Estimates from a network trained on simulations for real and hypothetical materials (not calculations)

ML-r2SCAN run on SrCdCl4 (strontium cadmium chloride) (I41/a), (211) surface plane finished: ionization energy = 7.6 eV
ML-r2SCAN run on Y4Al3CrSe12 (yttrium aluminum chromium selenide) (P-1) finished: electron effective mass = 4 electron masses
ML-r2SCAN+rVV10 run on amorphous Si0.84B0.12Ca0.04O1.41N0.33 (remark: a learned potential made the glass) finished: formation energy = -2.5 eV/atom
an ML model of a dielectric-dependent hybrid+SOC run on β-AlIn0.25Ga0.75O3/β-Al0.75In0.5Ga0.75O3 on β-Ga2O3(001) (remark: this method failed a lab check) finished: hole barrier from the first layer into the second = -0.3 eV